## monoclinic CaCo₂Bi₂F₁₂ (space group C2/c, no. 15)
ML-DFT-HSE06 results
electronic permittivity: 2.63

## Tl2InS4Cl (space group C2/m)
ML-DFT-HSE06 results
electronic permittivity: 7.07

## trigonal ordered Ca₀.₅Sr₀.₅O (space group P3m1, no. 156)
ML-DFT-r2SCAN results
electronic permittivity: 3.28

## triclinic C₁₃H₁₀Cl₂O₃ (space group P1̄, no. 2)
ML-DFT-r2SCAN results
electronic permittivity by r2SCAN: 2.95